A fitted model's guesses for materials that may not exist

With ML-DFT (r2SCAN), we obtain for the (103) face of tetragonal MnFeSi6SbW14 (I-4m2) a surface energy γ of 2.60 J m⁻².